1. Sc8Ga2Ge (C2/m): ML-r2SCAN meta-GGA reflectance (dip in reflectance) 45.1 %
2. NiSnY (P-62m): ML-r2SCAN meta-GGA reflectance (dip in reflectance) 44.3 %
3. Bi4GdLa2Lu (P2/m): ML-r2SCAN+rVV10 reflectance (dip in reflectance) 38.5 %
4. La4Ca3Se8 (C2/m): ML-r2SCAN+rVV10 reflectance (dip in reflectance) 10.0 %
5. Ga2Ge4La3 (C2/m): ML-r2SCAN meta-GGA reflectance (dip in reflectance) 45.3 %
6. CaMg5Zn2 (Immm): ML-r2SCAN meta-GGA reflectance (dip in reflectance) 72.0 %
7. AuGaOTl4 (Cmcm): ML-r2SCAN meta-GGA reflectance (dip in reflectance) 50.9 %
8. Sr5Gd2Ga7Co7Rh12 (P63/mmc): ML-r2SCAN meta-GGA reflectance (dip in reflectance) 50.6 %
9. Ge2Pd4Ti3 (C2/m): ML-r2SCAN meta-GGA reflectance (dip in reflectance) 47.7 %
10. PSbSn2 (P-4m2): ML-r2SCAN+rVV10 reflectance (dip in reflectance) 59.4 %
11. SrCa3GaN5 (P4/mmm): ML-r2SCAN+rVV10 reflectance (dip in reflectance) 11.6 %
12. In2IrY (Cmcm): ML-r2SCAN meta-GGA reflectance (dip in reflectance) 46.5 %
13. Bi8Sr3Y (R3m): ML-r2SCAN meta-GGA reflectance (dip in reflectance) 51.5 %
14. Ba3Pt2Ge2 (C2/m): ML-r2SCAN meta-GGA reflectance (dip in reflectance) 34.4 %
15. Al10Tc2Th (Cmcm): ML-r2SCAN meta-GGA reflectance (dip in reflectance) 51.7 %
16. GaMg2Pt9 (P4/mmm): ML-r2SCAN meta-GGA reflectance (dip in reflectance) 57.8 %
17. LaSe6V2 (C2/m): ML-r2SCAN meta-GGA reflectance (dip in reflectance) 30.1 %
18. Fe2GaNi2PtRu2 (P-4m2): ML-r2SCAN meta-GGA reflectance (dip in reflectance) 58.9 %
19. Au2AlB2 (I4/mmm): ML-r2SCAN meta-GGA reflectance (dip in reflectance) 46.9 %
20. AlCa2GaV2 (Ibam): ML-r2SCAN meta-GGA reflectance (dip in reflectance) 47.5 %
21. As3La2Mn4Sc (P-4m2): ML-r2SCAN meta-GGA reflectance (dip in reflectance) 38.4 %
22. Ag3Sc (Pm-3n): ML-r2SCAN meta-GGA reflectance (dip in reflectance) 48.8 %
23. AsS3Y4 (Cmmm): ML-r2SCAN+rVV10 reflectance (dip in reflectance) 8.4 %
24. SrZn3Mg (I4mm): ML-r2SCAN meta-GGA reflectance (dip in reflectance) 58.2 %